# Values estimated by a neural network (not first-principles results)

[ML-DFT-r2SCAN] Zr3KN (Pm-3m): longitudinal sound speed = 5.63 km/s
[ML-DFT-r2SCAN] ScBO3 (No. 62), at 300 kelvin: lattice thermal conductivity (c) = 10.0 W/(m K)